A fitted model's guesses for possibly hypothetical materials

LiH$_{2}$SI (Pmma, no. 51) by ML-r2SCAN+D4 → bulk modulus B 14 GPa
Zr$_{48}$Si$_{16}$AsP$_{7}$ (P4/mmm, no. 123) by ML-r2SCAN meta-GGA → bulk modulus B 134 GPa
CaMn$_{2}$B$_{6}$ (Immm, no. 71) by ML-r2SCAN meta-GGA → bulk modulus B 180 GPa
CsPt$_{4}$CdB$_{2}$ (I$\bar{4}$2m, no. 121) by ML-r2SCAN meta-GGA → bulk modulus B 66 GPa